Y3Fe8Ga (R3m) was studied in ML-r2SCAN, where its predicted electronic band gap equals 0.00 eV. Within ML-r2SCAN, TiSe on Ge(111) is found to have an energy per unit interface area of 0.79 J m⁻². the Ga0.375In0.625As/Al0.25Ga0.75As0.25Sb0.75 heterojunction on a (110) GaAs substrate was studied in ML-HSE06 + spin-orbit coupling (remark: this method failed a lab check), where its conduction-band offset (Al0.25Ga0.75As0.25Sb0.75 minus In0.625Ga0.375As) equals 0.47 eV. BaYSn2Rh4 (Pbca) was studied in ML-r2SCAN, where its electrical resistivity at 300 K equals 35.3 micro-ohm cm. CeCu3Si4O12 (Im-3) was studied in ML-r2SCAN+U, where its shear modulus μ equals 145 GPa. A (201)-oriented surface of BaCdAg2O4 (P4/mmm) was studied in ML-r2SCAN, where its E_vac − EF equals 4.37 eV. Within ML-r2SCAN+rVV10, amorphous Sb46Ga34Zn11Sn9 oxide (remark: a learned potential made the glass) is found to have a density ρ of 5.85 g/cm^3. Within ML-r2SCAN, Y3Mg2Ag3 (Immm) is found to have an ωp of 3.99 eV.